In place of calculations or measurements, all entries below give a machine-learned model's estimate of what the named method would yield. Some random noise has been added.

In the ML-predicted r2SCAN+rVV10 description of Ta(110) deposited over 0.40 ML of S on NaCl(001) (rock salt structure) (remark: this method failed a lab check: a work of adhesion's change between two substrates), the relaxed interfacial work of separation is about 0.5 J/m2.
Entry for the Rh(111)/LiF(110) (rock salt structure) junction incorporating H at a dose of 3.8e14 cm^-2 (remark: not checked against measurements): ML-predicted r2SCAN relaxed work of separation = 0.5 J/m2.
Checked the ML-predicted r2SCAN relaxed interfacial work of separation for NiAl(110) deposited over 6.3e14 atoms/cm² of Mn on fluorite-type ThO2(111) (remark: not checked against measurements) and got 1.40 J/m².
The relaxed work of separation (impurity left on the energetically preferred surface) obtained with ML-predicted r2SCAN+rVV10 for an interface holding Cr at 1/4 monolayer coverage between TiN(001) and MnP-type NiGe(210) (remark: this method has passed no lab check, and failed one on pairs that react) is 2.5 J/m2.
When Na(110) on bixbyite-type Sc2O3(110) with 1.1e15 atoms/cm² of F where the two meet (remark: not checked against measurements) is treated with ML-predicted r2SCAN, the relaxed work of separation (cost per unit area of detaching the film, with the impurity on the more favourable face) is 1.11 J/m2.
In ML-predicted r2SCAN, the work of separation associated with Pd(111) on VB(111) (CrB structure) with 11.4 atoms of C per square nanometre between them (remark: not checked against measurements) is 1.99 J/m².
Q: What is the ML-predicted r2SCAN impurity-modified work of separation for Ni(001) deposited over H at 7.5 atoms per nm² on zinc blende-type SiC(110) (remark: not checked against measurements)? A: 2.40 J/m2.
With the ML-predicted r2SCAN functional, the work of separation after relaxation for Sn(100) in contact with Fe2P-type Pd2Si(11-21) across an interface containing 12.2 atoms/nm² of H (remark: not checked against measurements) works out to 0.3 J/m2.
With ML-predicted r2SCAN, the relaxed separation work (lower of the values for leaving the impurity on the film or on the substrate) for the TiAl(101)-on-β-YF3-type YF3(010) interface carrying N at a dose of 5.4e14 cm^-2 (remark: not checked against measurements) is 0.8 J/m2.
What does ML-predicted r2SCAN give for the interfacial work of separation of an interface holding 1.7e14 S atoms per square centimetre between Cr(110) and rock salt-type NbN(001) (remark: not checked against measurements)? 1.8 J/m2.
Within ML-predicted r2SCAN, the work of separation (relaxed separated slabs minus the joined interface, per unit area, with the impurity on its preferred side) for the Cu(001)/NiSi(011) (MnP structure) stack with 9.8e14 atoms/cm² of F between the layers (remark: not checked against measurements) comes to about 0.1 J/m².
[ML-predicted r2SCAN+rVV10] The relaxed work of separation (cost per unit area of detaching the film, with the impurity on the more favourable face) for W(110)/rock salt-type NaF(001) with O at an areal density of 9.6 nm^-2 between film and substrate (remark: this method failed a lab check: a work of adhesion's change between two substrates) is 0.44 J/m².
Question: For Pb(111) deposited over 1.08 ML of N on Ti-ended Ti5Si3(10-11) (Mn5Si3 structure) (remark: this method has passed no lab check, and failed one on pairs that react), what is the relaxed work of separation in ML-predicted r2SCAN+rVV10? Answer: 0.8 J/m².
Estimated relaxed separation work for Ir(111) on MoB2(10-14) (rhombohedral MoB2 structure) with H impurities at 8.6e14 cm⁻² between them (remark: not checked against measurements) (ML-predicted r2SCAN): about 2.0 J/m².
